{"compound": "Fe2Pd2Zn3", "space_group": "C2/m", "method": "ML-DFT (r2SCAN)", "plasma frequency [eV]": 5.10}
{"compound": "Hf2Fe2Sb2TeN", "space_group": "R3m", "method": "ML-r2SCAN+rVV10", "plasma frequency [eV]": 1.96}